compound; space group; method; result
KMoO₂F₃; Imma; ML-r²SCAN; G 13.0 GPa
Al2Sn2O7; Pmmn; ML-r²SCAN+rVV10; formation enthalpy -2.44 eV atom⁻¹